Predictions of a model fitted to DFT for materials that may not exist (not calculations)

We ran ML-r2SCAN+rVV10 with HSE06 band edges on lithium on the beryllium site (LiBe) in Zn₃BeSe₄ (space group #115) (remark: further charges may be stable) and found that its (0/−) CTL below the CBM is 2.83 eV.
When BiAg₂AsSe₄ (space group #82) is calculated with ML-r2SCAN with spin–orbit coupling, the energy separation of the spin-split conduction bands is 122.9 meV.
We ran ML-r2SCAN on ScSmF₆ (space group #225) and found that its ω_LO,max at Γ is 629 cm^-1.
When CoFeTiSi (space group #225) is calculated with ML-r2SCAN, the volume-specific absorption cross-section σ_abs/V of a small sphere in H₂O (400–700 nm) is 6.55 μm²/μm³.
When InCu₂BiSe₄ (space group #121) is calculated with ML-r2SCAN+rVV10, the SOC-corrected formation energy is -0.26 eV atom⁻¹.
We ran ML-r2SCAN on InPtZr (space group #38) and found that its product of bulk resistivity and mean free path (ρ_0λ) along the optimal axis is 18.2 ×10⁻¹⁶ Ω m².
When Ag₆CuCa₂Rb₄F₁₉ (space group #65) is calculated with ML-r2SCAN, the spin polarization of the current is -67 %.
We ran ML-r2SCAN+U on Y₂WGeO₆ (space group #146) (at 300 kelvin) and found that its ω at 50% κ_ph accumulation is 45.0 cm^-1.
When SrAl2Ge2O8 (space group C2/c) is calculated with ML-r2SCAN with spin–orbit coupling, the k-linear spin-splitting coefficient of the valence band is 0.0000 eV Å.
We ran ML-r2SCAN on ZrPdTe₂ (space group #166) and found that its cohesive energy (E_coh) is 4.36 eV atom⁻¹.
When Be₄Mg₂Ge₃S₁₂ (space group #156) (at 300 kelvin) is calculated with ML-r2SCAN, the percent 4-phonon contribution to τ⁻¹ of heat-carrying phonons is 6.0.
When Zn₃Si₂₃ (space group #223) (at 300 kelvin) is calculated with ML-r2SCAN, the median lifetime of heat-carrying phonons is 14.5 ps.